An isolated Ag impurity in Ir (iridium) (Fm-3m) was studied in ML-DFT (r2SCAN), where its heat of solution from its element equals 1.6 eV. An isolated P impurity in Ti (titanium) (P63/mmc) was studied in ML-DFT (r2SCAN), where its heat of solution from its element equals -1.8 eV.